ML estimates for known or invented materials (not calculations):

Calculations on migration of the C vacancy in PtC4 in Pnnm (path: the easiest) with ML-r2SCAN on a learned potential's paths yield a migration energy barrier of 1.41 eV.
With ML-HSE06 on a learned potential's paths, we obtain for interstitial Al diffusion in Al3LuN4 in Cm (ion charge: 3, path: the easiest) a migration energy barrier of 0.94 eV.
Calculations on interstitial Co diffusion in CoInSi in Pnma (path: the easiest) with ML-r2SCAN on a learned potential's paths yield a migration energy barrier of 1.18 eV.
Calculations on migration of the O vacancy in TiCu2O4 in P4_122 (ion charge: -2, path: the easiest) with ML-HSE06 on a learned potential's paths yield a migration energy barrier of 0.60 eV.
Calculations on migration of the Ge vacancy in Ge in Fd-3m (path: the easiest) with ML-r2SCAN on a learned potential's paths yield a migration energy barrier of 0.37 eV.
Calculations on migration of the Na vacancy in Al5Na3O12 in Ia-3d (ion charge: 3, path: the easiest) with ML-HSE06 on a learned potential's paths yield a migration energy barrier of 0.92 eV.
Calculations on O migration by the vacancy mechanism in BaSrHf2O6 in I4mm (charge: -2, path: the easiest) with ML-r2SCAN on a learned potential's paths yield a migration energy barrier of 0.56 eV.
With ML-HSE06 on a learned potential's paths, we obtain for migration of the Ca vacancy in CeCa4O6 in R-3c (ion charge: 2, path: the easiest) a migration energy barrier of 1.06 eV.
With ML-r2SCAN on a learned potential's paths, we obtain for interstitial Fe diffusion in CuFe3 in Pm-3m (path: the easiest) a migration energy barrier of 0.28 eV.
Calculations on O migration by the vacancy mechanism in K2TlVO4 in Pmmn (charge: -2, path: the easiest) with ML-r2SCAN on a learned potential's paths yield a migration energy barrier of 0.42 eV.
Calculations on migration of the O vacancy in CBe2O4 in P6_122 (ion charge: -2, path: the easiest) with ML-HSE06 on a learned potential's paths yield a migration energy barrier of 1.29 eV.
Calculations on migration of the Pd vacancy in PdTa2 in Fmmm (path: the easiest) with ML-r2SCAN on a learned potential's paths yield a migration energy barrier of 1.10 eV.
Calculations on interstitial Y diffusion in Y2S3 in Fddd (ion charge: 3, path: the easiest) with ML-r2SCAN on a learned potential's paths yield a migration energy barrier of 2.20 eV.
Calculations on migration of the O vacancy in ZrO2 in P-3m1 (ion charge: -2, path: the easiest) with ML-r2SCAN+rVV10 on a learned potential's paths yield a migration energy barrier of 0.81 eV.
With ML-HSE06 on a learned potential's paths, we obtain for interstitial Li diffusion in LiCl·H2O in Cmcm (ion charge: 1, path: the easiest) a migration energy barrier of 0.28 eV.
With ML-HSE06 on a learned potential's paths, we obtain for interstitial Mg diffusion in ordered Mg0.75Cd0.25Se in P-43m (ion charge: 2, path: the easiest) a migration energy barrier of 0.96 eV.